{"compound": "orthorhombic Zn2InGe", "space_group": "No. 59", "method": "ML-r2SCAN", "absorption of a small sphere in water (700 to 1350 nm) [μm²/μm³]": 1.96}
{"compound": "tetragonal Mg2Ru5ZnAs2", "space_group": "No. 127", "method": "ML-r2SCAN", "resistivity times mean free path along best axis [×10⁻¹⁶ Ω m²]": 8.6}